Estimates for ideal, clean interfaces

Q: What does estimated r2SCAN+rVV10 give for Al(001) in contact with V-ended V3Si(001) (remark: this method has passed no lab check, and failed one on pairs that react)?
A: The ideal work of separation (W_sep) is 3.6 J/m^2.

Task: estimate the estimated r2SCAN+rVV10 result for a film of cubic Au(110) on cubic TmMg(100).
Answer: separation work 3.79 J/m^2

Task: estimate the estimated r2SCAN+rVV10 result for a film of hexagonal AlB2(0001) on cubic GaSb(111)A (remark: this method failed a lab check: work of separation).
Answer: separation work 1.04 J/m^2

Q: What does estimated r2SCAN+rVV10 give for Ni(111) on TiO2(110) (rutile structure) (remark: this method failed a lab check: a work of adhesion's change between two substrates)?
A: The ideal work of separation (W_sep) is 1.49 J/m^2.

Task: estimate the estimated r2SCAN+rVV10 result for a film of tetragonal RuO2(101) on cubic ErSb(100).
Answer: separation work 1.96 J/m^2

Task: estimate the estimated r2SCAN+rVV10 result for a film of orthorhombic Pt2Ge3(100) on hexagonal SrAg5(10-10).
Answer: separation work 1.97 J/m^2

Task: estimate the estimated r2SCAN+rVV10 result for a film of tetragonal LaCuOSe(101) on cubic ZnS(110).
Answer: separation work 0.48 J/m^2

Q: What does estimated r2SCAN+rVV10 give for a film of orthorhombic CsCuO(110) on tetragonal AgAlTe2(101)?
A: The separation work is 0.38 J/m^2.

Q: What does estimated r2SCAN+rVV10 give for a film of monoclinic GdNbO4(010) on cubic TiPtSn(110)?
A: The separation work is 1.23 J/m^2.

Task: estimate the estimated r2SCAN+rVV10 result for P6/mmm LaGa2(10-11) on Fm-3m Fe3Si(100).
Answer: separation work 2.85 J/m^2

Q: What does estimated r2SCAN+rVV10 give for CuZn(110) in contact with CaZrO3(001) (remark: this method failed a lab check: a work of adhesion's change between two substrates)?
A: The ideal work of separation (W_sep) is 0.99 J/m^2.

Task: estimate the estimated r2SCAN+rVV10 result for a film of tetragonal MoSi2(101) on hexagonal Si3N4(10-10) (remark: this method failed a lab check: work of separation).
Answer: separation work 2.47 J/m^2

Q: What does estimated r2SCAN+rVV10 give for a film of tetragonal TaAs(103) on cubic BeTe(110) (remark: this method failed a lab check: work of separation)?
A: The separation work is 0.33 J/m^2.

Task: estimate the estimated r2SCAN+rVV10 result for a film of hexagonal YB2(11-20) on tetragonal ZnSnP2(110) (remark: this method failed a lab check: work of separation).
Answer: separation work 2.31 J/m^2

Q: What does estimated r2SCAN+rVV10 give for a film of cubic YB6(110) on cubic Bi2Ir2O7(110)?
A: The separation work is 3.09 J/m^2.

Q: What does estimated r2SCAN+rVV10 give for Fd-3m ScNi2(100) on R3m Ga3PO7(11-20) (remark: this method failed a lab check: work of separation)?
A: The separation work is 4.1 J/m^2.